None of the values below was calculated or measured; each is a machine-learned estimate of what the named method would yield. Some random noise has been added.

Using estimated HSE06, we find that the binding energy (drop in energy from two distant neutral defects to one neutral pair) for Co on a host lattice site adjacent to Pd at a site normally held by Si in Si is 0.13 eV.
Estimated HSE06 defect binding energy (pair and separate parts all uncharged, positive means bound) for the first-neighbour pair formed by one In atom in place of a host Ge atom and one Ag atom in place of a host Si atom in SiGe, ordered as zinc blende (the real alloy is random): 0.6 eV.
With the estimated HSE06 functional, the capture energy (drop in energy on adding one neutral interstitial to the neutral cluster) for a vacant site bordered by two Sb in substitutional positions in germanium with the Ru_i defect attached works out to 2.84 eV.
Estimated HSE06 predicts the defect-defect binding energy for La on a host lattice site immediately neighbouring Pd at a site normally held by Ge in germanium (remark: all defects neutral) to be 2.1 eV.
The short answer is that the estimated HSE06 pair dissociation energy (energy needed to split the neutral pair into isolated neutral defects) for germanium with Y substituting for Ge sitting right next to C occupying one Ge site is 1.5 eV.
Estimated HSE06 puts the pair binding energy (energy of the isolated neutral defects minus that of the neutral pair) for the nearest-neighbour pair of one Au atom in an interstitial position and the Zr-on-Si substitution in SiGe, ordered as zinc blende (the real alloy is random) at 2.5 eV.
This section concerns the BeGaV cluster in Si (Fd-3m), whose total binding energy (fully separated minus clustered, neutral charge states throughout) in estimated HSE06 is about 2.9 eV.
The predicted total association energy (energy released when the vacancy and all dopants come together, all species neutral) for a vacancy with one As and two Zn on neighbouring lattice sites in Si, using estimated HSE06, is 5.3 eV.
For the association energy (energy released on pairing, with all species neutral) of silicon with H at a site normally held by Si sitting right next to a single vanadium interstitial, estimated HSE06 yields 2.9 eV.
Going by estimated HSE06, the binding energy (cost of moving the two defects far apart, all species neutral) for a defect pair in Si with a single Au interstitial next to a single Ba atom replacing Si should be 2.6 eV.
This section concerns a defect pair in SiGe, ordered as zinc blende (the real alloy is random) with the Ni interstitial next to a single Cu atom replacing Si, whose association energy (energy released on pairing, with all species neutral) in estimated HSE06 is about 1.5 eV.
Using estimated HSE06, we find that the sequential binding energy (energy with which the preformed neutral cluster holds one further neutral interstitial) for the complex formed when an interstitial N atom joins a single As4V defect in Si (Fd-3m) is -0.04 eV.
Here the interstitial-to-cluster binding energy for a single Pt interstitial added to a dopant-vacancy complex of composition C2V in germanium (remark: all defects neutral) is given by estimated HSE06 as about 3.5 eV.
Estimated HSE06 puts the defect-defect binding energy for the first-neighbour pair formed by Ca on the Si sublattice and substitutional P on the Si site in Si (Fd-3m) (remark: all defects neutral) at 1.83 eV.
With estimated HSE06, the incremental interstitial binding energy for an interstitial Fe atom bound to a vacancy decorated with four Ge on adjacent substitutional sites in Si (Fd-3m) (remark: all defects neutral) is 2.8 eV.
The short answer is that the estimated HSE06 binding energy (cost of moving the two defects far apart, all species neutral) for SiGe containing one O atom in an interstitial position and an interstitial Na atom as nearest neighbours is 0.8 eV.
